Machine-learning estimates, not calculations

Task: estimate the ML-r²SCAN+rVV10 result for Pbam Ru5Si3(110) on R-3c Ni3C(10-14).
Answer: separation work 4.35 J m⁻²

Q: What does ML-r²SCAN+rVV10 give for a film of NiF₂(100) [P4₂/mnm] on Ca₂Si(001) [Pnma]?
A: The separation work is 1.09 J m⁻².

Q: What does ML-r²SCAN+rVV10 give for a film of Ni₃B(001) [Pnma] on TmTl(100) [Pm-3m]?
A: The separation work is 3.97 J m⁻².

Task: estimate the ML-r²SCAN+rVV10 result for a film of Nb₅Te₄(110) [I4/m] on TiGa₃(101) [I4/mmm].
Answer: separation work 1.35 J m⁻²

Q: What does ML-r²SCAN+rVV10 give for a film of Ti₂AlN(0001) [P6₃/mmc] on ScAl₃(111) [Pm-3m]?
A: The separation work is 4.37 J m⁻².

Task: estimate the ML-r²SCAN+rVV10 result for a film of BP(100) [F-43m] on MgF₂(100) [P4₂/mnm].
Answer: separation work 0.46 J m⁻²

Q: What does ML-r²SCAN+rVV10 give for a film of NbRu(111) [P4/mmm] on Pd₄Se(100) [P-42₁c]?
A: The separation work is 4.42 J m⁻².

Q: What does ML-r²SCAN+rVV10 give for Fm-3m Cu(110) on Ibam Ba2ZnBi2(010) (remark: this method failed a lab check: work of separation)?
A: The separation work is 1.36 J m⁻².

Q: What does ML-r²SCAN+rVV10 give for P63/mcm Ti5Si3(0001) on P4/mmm FePt(100)?
A: The separation work is 4.52 J m⁻².

Q: What does ML-r²SCAN+rVV10 give for a film of TiRe(111) [Pm-3m] on TbMg(110) [Pm-3m]?
A: The separation work is 3.09 J m⁻².

Task: estimate the ML-r²SCAN+rVV10 result for a film of VRh₃(110) [Pm-3m] on GaF₃(01-12) [R-3c] (remark: this method failed a lab check: work of separation).
Answer: separation work 1.53 J m⁻²

Q: What does ML-r²SCAN+rVV10 give for P42/mnm MoO2(100) on Fm-3m ZrC(100)?
A: The separation work is 1.25 J m⁻².

Q: What does ML-r²SCAN+rVV10 give for P-62m Pt2Ge(11-21) on I4/mcm Ta5Si3(110)?
A: The separation work is 4.44 J m⁻².

Q: What does ML-r²SCAN+rVV10 give for a film of YGe₃(010) [Cmcm] on CeO₂(111) [Fm-3m] (remark: this method failed a lab check: work of separation)?
A: The separation work is 2.27 J m⁻².

Q: What does ML-r²SCAN+rVV10 give for a film of VTc(100) [Pm-3m] on Tm(0001) [P6₃/mmc]?
A: The separation work is 4 J m⁻².

Task: estimate the ML-r²SCAN+rVV10 result for a film of YB₂(10-11) [P6/mmm] on LaRh₂(111) [Fd-3m].
Answer: separation work 2.85 J m⁻²